Pd6IrAl [P4/mmm, no. 123] | ML-DFT (r2SCAN) | volume-normalised absorption cross-section of a small spherical particle in water over 400–700 nm: 13.8 μm²/μm³
NaNbO3 [R3c] | ML-DFT (r2SCAN) | electron polaron mass: 2.94 m0
MgVCo [Amm2] | ML-DFT (r2SCAN) | dielectric loss factor ε″ at 633 nm wavelength: 27.3
nickel monoaluminide (110) on top of diniobium carbide (01−12) (anti-CdI2 type) | ML-r2SCAN+rVV10 | separation between the metal and substrate slabs: 1.92 angstrom
Pt2CuMn4 [R-3m] | ML-DFT (r2SCAN) | ε″ (interband, 1.5 eV): 25.2
LiY16Ge31 [Fmm2, no. 42] | ML-DFT (r2SCAN) | ρ: 5.96 g/cc
I4/mmm Y2BiO2(101) on P63/mmc Zr(0001) | ML-r2SCAN+rVV10 | contact potential difference Φ(film) − Φ(substrate): -0.88 eV
BaSc3Zn4 [P4/mmm, no. 123] | ML-DFT (r2SCAN) | resistivity–mean free path product along the worst axis: 35.9 ×10⁻¹⁶ Ω m²